# Machine-learning estimates for possibly hypothetical materials (not first-principles results)

According to ML-r²SCAN, Br$_3$NPr$_2$ (110) [Pbcn] (from the bulk band edges) (remark: 4f levels left out) has an ionization energy of 6.32 eV.
At the ML-HSE06 level, the (101) surface of Rb2LiRhF7 [P21/c] (from the bulk band edges) shows an ionization energy of 7.48 eV.
At the ML-r²SCAN+rVV10 level, As$_2$Te$_3$ (100) [C2/m] (from the bulk band edges) shows an ionization energy of 4.83 eV.
At the ML-HSE06 level, the (101) surface of Sr3CaMg8Cr4N16 [Pmn21] (from the bulk band edges) shows an ionization energy of 4.16 eV.
At the ML-HSE06 level, a (001)-oriented surface of silver zinc gallium sulfide AgZn$_2$GaS$_4$ [I$\bar{4}$2m] (from the bulk band edges) shows an ionization energy of 6.19 eV.
According to ML-r²SCAN+rVV10, a (100)-oriented surface of barium arsenide Ba$_3$As$_4$ [Fdd2] (from the bulk band edges) has an ionization energy of 3.41 eV.
According to ML-r²SCAN+rVV10, a (013)-oriented surface of zinc iron sulfide ZnFe$_2$S$_4$ [Ama2] (from the bulk band edges) has an ionization energy of 6.39 eV.
At the ML-HSE06 level, the (130) surface of Na2Mn2S3 [C2/c] (from the bulk band edges) shows an ionization energy of 5.27 eV.
According to ML-HSE06, the (212) surface of Nb2ZnF12 [P-1] (from the bulk band edges) has an ionization energy of 11.88 eV.
According to ML-r²SCAN+U, a (100)-oriented surface of manganese tungsten oxide Mn$_4$W$_2$O$_9$ [C2/c] (from the bulk band edges) has an ionization energy of 3.97 eV.
According to ML-HSE06, BiInO$_6$Te (100) [P4$_2$nm] (from the bulk band edges) has an ionization energy of 7.77 eV.
At the ML-HSE06 level, the (010) surface of YAgTe2 [P21/c] (from the bulk band edges) shows an ionization energy of 5.30 eV.
At the ML-HSE06 level, the (110) surface of TiGe2N4 [Fd-3m] (from the bulk band edges) shows an ionization energy of 6.65 eV.
At the ML-r²SCAN level, CuPbSSe$_2$Y (151) [Cmcm] (from the bulk band edges) shows an ionization energy of 4.90 eV.
According to ML-r²SCAN+rVV10, P$_2$S$_2$Se (100) [P2$_1$/c] (from the bulk band edges) has an ionization energy of 5.78 eV.
According to ML-r²SCAN, a (100)-oriented surface of yttrium gallium nickel oxide Y$_4$Ga$_2$NiO$_{10}$ [C2/m] (from the bulk band edges) has an ionization energy of 5.58 eV.
According to ML-HSE06, H$_7$NRbS$_5$Se$_7$ (01$\bar{2}$) [P$\bar{1}$] (from the bulk band edges) has an ionization energy of 5.49 eV.
According to ML-r²SCAN, AsNbO$_5$ (001) [P4/n] (from the bulk band edges) has an ionization energy of 9.64 eV.
According to ML-r²SCAN, a (111)-oriented surface of barium copper oxide BaCu$_2$O$_3$ [Cmmm] (from the bulk band edges) has an ionization energy of 4.16 eV.
At the ML-HSE06 level, a (40$\bar{1}$)-oriented surface of lithium strontium gallium nitride LiSrGaN$_2$ [C2/m] (from the bulk band edges) shows an ionization energy of 3.43 eV.
At the ML-r²SCAN level, a (110)-oriented surface of lithium oxide Li$_2$O [Pn$\bar{3}$m] (from the bulk band edges) shows an ionization energy of 4.43 eV.
According to ML-HSE06, Ag$_2$F$_3$H$_3$SrZn (10$\bar{1}$) [P2$_1$/c] (from the bulk band edges) has an ionization energy of 5.87 eV.
At the ML-r²SCAN level, the (110) surface of Na4Li5(BO3)3 [C2/c] (from the bulk band edges) shows an ionization energy of 4.43 eV.
At the ML-HSE06 level, the (001) surface of CaCrP2O7 [P-1] (from the bulk band edges) shows an ionization energy of 6.44 eV.